Surrogate-model predictions

ML-predicted HSE06 predicts that Be on the Si site next to C on the O site in α-quartz SiO2 has a binding energy in the neutral charge state of 5.38 eV.
ML-estimated HSE06 predicts that Ba in place of one Zn atom beside an As_Se substitution in zinc-blende ZnSe (space group F-43m) has a binding energy with pair and constituents neutral of 0.21 eV.
ML-predicted HSE06 gives the Be_Al substitutional defect and substitutional Sc on the Al site side by side in wurtzite AlN a binding energy (positive if they attract) (Fermi level at the conduction band's bottom) of 0.1 eV.
ML-HSE06 predicts that the Li interstitial and F at a site normally held by O on neighbouring sites in monoclinic ZrO2 has a fixed-charge binding energy (q = 0) of 0.37 eV.
ML-predicted HSE06 gives a complex of N on the O sublattice and substitutional Fe on the Hf site at nearest-neighbour separation in monoclinic HfO2 (space group P21/c) an association energy for Fe_Hf(-2) + N_O(-1) → Fe_Hf–N_O(-3) of -0.63 eV.
ML-predicted HSE06 gives Zn on B's site next to interstitial F in cubic BAs (space group F-43m) a binding energy (positive if they attract) (Zn_B(-1) + F_i(+1) → Zn_B–F_i(0)) of 0.81 eV.
ML-predicted HSE06 gives the nearest-neighbour pair of Sn at a site normally held by Mg and interstitial Ni in MgO (space group Fm-3m) a fixed-charge binding energy (q = 0) of 0.62 eV.
surrogate HSE06 predicts that Sc on Ga's site next to Zr on Ga's site in wurtzite GaN (space group P63mc) has a binding energy when E_F lies at mid-gap of 0.09 eV.
ML-HSE06 gives the nearest-neighbour pair of Hf substituting for In and a single Zr atom replacing In in In0.5Ga0.5As, with In and Ga in alternate (001) planes (the real alloy is mostly random) an equilibrium binding energy at the conduction band's bottom of -0.23 eV.
ML-predicted HSE06 predicts that Sc on the In sublattice in the first coordination shell of Nb at a site normally held by In in bixbyite In2O3 has a binding energy (positive if they attract) (between neutral defects) of 0.15 eV.
ML-estimated HSE06 predicts that the 1NN complex of Se on the O sublattice with one Hf atom in place of a host Ti atom in tetragonal SrTiO3 (space group I4/mcm) has a binding energy (Fermi level at the conduction band's bottom) of -0.23 eV.
ML-HSE06 predicts that the Al_C-Bi_Si pair in 4H-SiC has a binding energy of the neutral pair of 2.25 eV.
ML-HSE06 predicts that a complex of Nb in place of one W atom and a Cr atom at an interstitial site in 2H-WS2 (space group P63/mmc) has a defect-pair binding energy for Nb_W(-1) + Cr_i(+1) → Nb_W–Cr_i(0) of 0.61 eV.
estimated HSE06 predicts that a complex of barium at a gallium site and the gallium vacancy in β-Ga2O3 has a binding energy (positive if they attract) (Ba_Ga(-1) + v_Ga(-3) → Ba_Ga–v_Ga(-4)) of -0.12 eV.
ML-predicted HSE06 gives phosphorus at a silicon site next to an extra, interstitial nickel atom in HfSiO4 (space group I41/amd) a pair binding energy at total charge +1 of 0.44 eV.
ML-HSE06 gives the F_O-Fe_Y complex in bixbyite Y2O3 a binding energy (Fermi level at the conduction band's bottom) of 0.17 eV.